compound  space group  theory  refractive index n_c at 589 nm
MgI2  P3m1  ML-r2SCAN shifted to the HSE06 gap + spin-orbit coupling  2.1
Y2GeCl2  R-3m  ML-r2SCAN shifted to the HSE06 gap + spin-orbit coupling  3.2
IrSnF6  #119  ML-r2SCAN shifted to the HSE06 gap  1.9
Pb4SnIn4Cs4  #2  ML-r2SCAN shifted to the HSE06 gap + spin-orbit coupling  3.6
Ta3Hf2Ca3Te2O19  #2  ML-r2SCAN shifted to the HSE06 gap  2.1
Mg2SrSb2  #139  ML-r2SCAN+rVV10 shifted to the HSE06 gap  4.3
Co2Sn3Se3  R-3  ML-r2SCAN shifted to the HSE06 gap  5.4
Hf2Ga4In12O15  #34  ML-r2SCAN shifted to the HSE06 gap  3.1
KAsO3  R-3  ML-r2SCAN shifted to the HSE06 gap  1.7
CaPbMgI6  P312  ML-r2SCAN+rVV10 shifted to the HSE06 gap  2.3
Nb8CaO14  #55  ML-r2SCAN shifted to the HSE06 gap  3.4
AgRb5O2Se  #123  ML-r2SCAN+rVV10 shifted to the HSE06 gap  1.9
HgGa2La2BaTe6  #4  ML-r2SCAN+rVV10 shifted to the HSE06 gap  3.8
Sr2PoO4  #61  ML-r2SCAN shifted to the HSE06 gap  2.2
SnK2Cl4  #65  ML-r2SCAN+rVV10 shifted to the HSE06 gap  1.8
SnTl2S4  #61  ML-r2SCAN+rVV10 shifted to the HSE06 gap  3.2
RhPTe  #14  ML-r2SCAN shifted to the HSE06 gap + spin-orbit coupling  4.9
Cs2RbSn2Br7  I4/mmm  ML-r2SCAN+rVV10 shifted to the HSE06 gap  2.2
Na2PdC2  P-3m1  ML-r2SCAN shifted to the HSE06 gap + spin-orbit coupling  3.9
Ga4Sc3TbBa8O20  #129  ML-r2SCAN+rVV10 shifted to the HSE06 gap  2.0
TlIrF4  P21/c  ML-r2SCAN shifted to the HSE06 gap  1.9
LuRbCs2As2  #72  ML-r2SCAN+rVV10 shifted to the HSE06 gap  2.9
PbCdGa2O6  #148  ML-r2SCAN shifted to the HSE06 gap  2.2
Ba3Si9H10SO9  #19  ML-r2SCAN+rVV10 shifted to the HSE06 gap  1.9
Fe3Tl2Se4  #72  ML-r2SCAN shifted to the HSE06 gap  3.7
CoZnAuO4  #74  ML-r2SCAN shifted to the HSE06 gap  2.7
PmBr3  #194  ML-r2SCAN+rVV10 shifted to the HSE06 gap  2.1
LaBiTe3  #160  ML-r2SCAN+rVV10 shifted to the HSE06 gap  4.6
Pr2Si2B2CO9  R-3m  ML-r2SCAN shifted to the HSE06 gap  1.9
BiSrO2I  #63  ML-r2SCAN shifted to the HSE06 gap  2.2
Pa2SrS6  #162  ML-r2SCAN+rVV10 shifted to the HSE06 gap  2.5
Fe3As4O14  #14  ML-r2SCAN+U shifted to the HSE06 gap  2.0